Estimated by a model fitted to DFT

In(001)/MnSe(100) stack by estimated r2SCAN+rVV10 (remark: this method failed a lab check: work of separation) -> separation work 0.66 J/m²
SrGa4(103)/VTc(100) stack by estimated r2SCAN+rVV10 -> separation work 3.49 J/m²
TiO(201)/Ge(110) stack by estimated r2SCAN+rVV10 (remark: this method failed a lab check: work of separation) -> separation work 2.07 J/m²
KMgF3(100)/BaZrO3(100) stack by estimated r2SCAN+rVV10 -> separation work 0.83 J/m²
rhombohedral CuAlO2(01-12)/PbBrF(001) stack by estimated r2SCAN+rVV10 -> separation work 0.38 J/m²
SrNbO3(100)/Ti2AlN(0001) stack by estimated r2SCAN+rVV10 -> separation work 3.1 J/m²
P63/mmc Nb4AlC3(0001) on P-6m2 WC(10-10) by estimated r2SCAN+rVV10 -> separation work 5.68 J/m²
TaO2(110)/InPS4(100) stack by estimated r2SCAN+rVV10 (remark: this method failed a lab check: work of separation) -> separation work 1.29 J/m²
Pnma NiGe(001) on I41/a HfGeO4(001) by estimated r2SCAN+rVV10 (remark: this method failed a lab check: work of separation) -> separation work 0.55 J/m²
K2S(110)/rhombohedral LaAlO3(11-20) stack by estimated r2SCAN+rVV10 -> separation work 0.76 J/m²
I41/amd ZrSiO4(110) on C2/m Ga4GeO8(001) by estimated r2SCAN+rVV10 -> separation work 1.72 J/m²
YOF(0001)/SrH2(001) stack by estimated r2SCAN+rVV10 -> separation work 0.66 J/m²
P21/m Nb2Se3(10-1) on P213 OsSi(100) by estimated r2SCAN+rVV10 (remark: this method failed a lab check: work of separation) -> separation work 1.58 J/m²
Si(110)/MgAl2O4(100) stack by estimated r2SCAN+rVV10 -> separation work 2.39 J/m²
YRh2(110)/NaCl(110) stack by estimated r2SCAN+rVV10 (remark: this method failed a lab check: work of separation) -> separation work 0.82 J/m²
I4/mmm XeF2(101) on Fm-3m Li2Se(110) by estimated r2SCAN+rVV10 -> separation work 0.98 J/m²